Surrogate-model predictions

Calculations on the As-B pair (As_{N}–B_{N}) in hexagonal boron nitride with ML-predicted HSE06 (remark: shallow levels aren't counted) yield a donor level (+1/0) above E_v of 1.73 eV. Calculations on Na on Ge's site next to interstitial Mn in α-quartz GeO2 in P3121 with ML-HSE06 (remark: shallow levels aren't counted) yield a donor level (+1/0) above E_v of 1.89 eV. With estimated HSE06, we obtain for Be on Ga's site next to C on P's site in zinc-blende GaP in F-43m (remark: shallow levels aren't counted) an acceptor ionization energy (0/-1) of 0.04 eV. Calculations on F on S's site next to Ga on Mo's site in 2H-MoS2 in P63/mmc with ML-estimated HSE06 (remark: shallow levels aren't counted) yield a double acceptor level (-1/-2) above E_v of 0.5 eV. With ML-estimated HSE06, we obtain for the Co-F pair (Coᵢ–Fᵢ) in InGaZnO₄ (indium gallium zinc oxide) in P2/m (ordered alloy) (remark: shallow levels aren't counted) a donor level (+1/0) above E_v of 2.37 eV. Calculations on the N-Cu pair (N_{O}–Cuᵢ) in sinoite (disilicon dinitride oxide) with estimated HSE06 (remark: shallow levels aren't counted) yield a donor level (+1/0) above E_v of 1.73 eV. With ML-estimated HSE06, we obtain for the Sc-Be pair (Sc_{Hf}–Beᵢ) in HfO₂ (hafnium(IV) oxide) in Pca2₁ (remark: shallow levels aren't counted) a transition level (+1/-1) above E_v of 4.61 eV. Calculations on the Mn-Y pair (Mn_{Ti}–Y_{Ti}) in rutile titanium(IV) oxide with ML-predicted HSE06 (remark: shallow levels aren't counted) yield an acceptor ionization energy (0/-1) of 0.85 eV.